Estimated by a model fitted to DFT

Within ML-r2SCAN+rVV10, the CaO(100)/ScAlO₃(100) interface is found to have an interfacial work of separation of 0.9 J/m^2.
Within ML-r2SCAN+rVV10, the Tc(0001)/t-ZrO₂(101) interface (remark: this method failed a lab check: work of separation) is found to have an interfacial work of separation of 1.9 J/m^2.
Within ML-r2SCAN+rVV10, the Al(100)/LiPb(101̄1) interface is found to have an interfacial work of separation of 1.1 J/m^2.
Within ML-r2SCAN+rVV10, the ZrMo₂(111)/YB₁₂(111) interface is found to have an interfacial work of separation of 7.6 J/m^2.